Output of a DFT surrogate for real and hypothetical materials:

Calculations on the nickel(111)/single-layer MoSi2N4 junction with ML-r2SCAN+rVV10 yield an ideal work of separation (unrelaxed) of 0.5 J/m^2.
Calculations on amorphous B0.62Ba0.31Si0.07O1.38 with ML-r2SCAN+rVV10 (remark: a learned potential made the glass) yield a formation energy E_f of -2.9 eV/atom.
With ML-HSE06, we obtain for SrCa2As2(0001) (P-3m1, #164) (from the bulk band edges) an ionization potential (IP) of 3.2 eV.
With ML-r2SCAN+rVV10 with HSE06 band edges, we obtain for the magnesium(0001)/xenon(111) interface (remark: this method failed a lab check) an n-type barrier height of 2.8 eV.
With ML-r²SCAN, we obtain for a HfAl/zirconia stack (remark: a learned potential made the glass) a work of separation W_sep without relaxation of 3.2 J/m^2.
Calculations on AuBS2 (I-42d, #122) with ML-r2SCAN, quasi-harmonic to first order yield an average linear CTE at 300 K (r2SCAN) of 10 ×10⁻⁶ K⁻¹.
Calculations on H at an interstitial site (H_i) in ordered Ge0.4375Si0.5625 (Pm, #6) (in the growth that favours it most) with ML-r2SCAN with HSE06 band edges (remark: further charges may be stable) yield a defect formation energy with EF halfway between the VBM and CBM of 2.1 eV.
Calculations on the lead(110)/ceria(110) interface with ML-r2SCAN+rVV10 with HSE06 band edges (remark: this method failed a lab check) yield an n-type barrier height of 0.8 eV.